Estimates from a network trained on simulations (not simulated directly)

Calculations on the IrPb–alumina interface with ML-r2SCAN meta-GGA (remark: a learned potential made the glass; this method failed a lab check) yield an effective gate work function φ<sub>m</sub>,eff of 4.1 eV. Calculations on the Pt<sub>3</sub>Os–hafnium oxide interface, interfacial oxygen 2 nm⁻² with ML-r2SCAN meta-GGA (remark: a learned potential made the glass; this method failed a lab check) yield an effective gate work function φ<sub>m</sub>,eff of 5.3 eV.